Estimated by a model fitted to DFT

With ML-predicted r²SCAN+rVV10, we obtain for I4/mcm Ta2Ni(110) on R-3 CaPdF6(11-20) (remark: this method failed a lab check: work of separation) a separation work of 5.5 J/m^2.
Calculations on P6222 NbSi2(10-10) on P63/mmc Be(10-11) with ML-predicted r²SCAN+rVV10 yield a separation work of 2.71 J/m^2.